α-Ge3N4(10-10)/rhombohedral Sr3P2O8(0001) by ML-r²SCAN+rVV10 with HSE06 band edges -> valence band step from Sr3P2O8 to Ge3N4 1.68 eV
F-43m SiC(110) on Fd-3m Ge(100), fit 4 by ML-r²SCAN+rVV10 with HSE06 band edges -> valence band step from Ge to SiC -1.66 eV
Fm-3m CaS(100) on Fd-3m Ge(100) by ML-r²SCAN+rVV10 with HSE06 band edges -> valence band step from Ge to CaS -2.51 eV
rhombohedral ZnPdF6(01-12)/monoclinic TaON(100), coincidence cell 2 by ML-r²SCAN+rVV10 with HSE06 band edges -> valence band step from TaON to ZnPdF6 -2.12 eV
Pm-3m BaZrO3(110) on R3m BaTiO3(11-20) by ML-r²SCAN+rVV10 with HSE06 band edges -> valence band step from BaTiO3 to BaZrO3 -0.11 eV
P63mc AlN(10-10) on C2/c ZnSiO3(100) by ML-r²SCAN+rVV10 with HSE06 band edges -> valence band step from ZnSiO3 to AlN 1.69 eV
rhombohedral BaTiO3(11-20)/rhombohedral Sr2NBr(10-14) by ML-r²SCAN+rVV10 with HSE06 band edges -> valence band step from Sr2NBr to BaTiO3 -2.80 eV
P-3m1 SrMg2Bi2(0001) on Pnna SmTaO4(010) by ML-r²SCAN+rVV10 with HSE06 band edges (remark: 4f levels left out) -> valence band step from SmTaO4 to SrMg2Bi2 4.77 eV
Pnma SrIn2O4(001) on P41212 SiO2(100) by ML-r²SCAN+rVV10 with HSE06 band edges -> valence band step from SiO2 to SrIn2O4 1.19 eV
cubic CsHgF3(100)/SiO2(101) (I-42d) by ML-r²SCAN+rVV10 with HSE06 band edges -> valence band step from SiO2 to CsHgF3 2.35 eV
I41/amd TbAsO4(100) on P63/m Si3N4(0001) by ML-r²SCAN+rVV10 with HSE06 band edges (remark: 4f levels left out) -> valence band step from Si3N4 to TbAsO4 -3.08 eV
P21/c La2SiO5(100) on P-4m2 InGaAs2(100) [zincblende (110)] by ML-r²SCAN+rVV10 with HSE06 band edges -> valence band step from InGaAs2 to La2SiO5 -3.05 eV
Fm-3m KI(110) on R3c LiTaO3(11-20) by ML-r²SCAN+rVV10 with HSE06 band edges -> valence band step from LiTaO3 to KI 1.69 eV
Pmn21 Cu3PSe4(110) on Fm-3m BaS(100) by ML-r²SCAN+rVV10 with HSE06 band edges -> valence band step from BaS to Cu3PSe4 0.81 eV
F-43m NbFeSb(100) on P42/mnm SnO2(100) by ML-r²SCAN+rVV10 with HSE06 band edges -> valence band step from SnO2 to NbFeSb 2.67 eV
orthorhombic Ba2ZnBi2(010)/tetragonal CuInS2(110) by ML-r²SCAN+rVV10 with HSE06 band edges -> valence band step from CuInS2 to Ba2ZnBi2 1.11 eV
cubic CdF2(111)/hexagonal WS2(0001) by ML-r²SCAN+rVV10 with HSE06 band edges -> valence band step from WS2 to CdF2 -3.91 eV
cubic B(110)/CaFe2O4-type SrY2O4(001), coincidence cell 2 by ML-r²SCAN+rVV10 with HSE06 band edges -> valence band step from SrY2O4 to B 3.12 eV
rhombohedral GeTe(11-20)/cubic BaS(100) by ML-r²SCAN+rVV10 with HSE06 band edges -> valence band step from BaS to GeTe 1.68 eV
cubic Hg3S2Cl2(100)/rhombohedral BaNiF6(10-10) by ML-r²SCAN+rVV10 with HSE06 band edges -> valence band step from BaNiF6 to Hg3S2Cl2 2.73 eV
NaCl-type NdN(100)/tetragonal CuGaSe2(101), coincidence cell 2 by ML-r²SCAN+rVV10 with HSE06 band edges (remark: 4f levels left out) -> valence band step from CuGaSe2 to NdN 0.53 eV
tetragonal AgAlS2(103)/hexagonal BaAgP(11-20) by ML-r²SCAN+rVV10 with HSE06 band edges -> valence band step from BaAgP to AgAlS2 -1.71 eV
anticotunnite Cs2S(101)/rhombohedral GeTe(11-20) by ML-r²SCAN+rVV10 with HSE06 band edges -> valence band step from GeTe to Cs2S -0.37 eV
B3 AlSb(110)/InSe(0001) (P63/mmc) by ML-r²SCAN+rVV10 with HSE06 band edges -> valence band step from InSe to AlSb 0.65 eV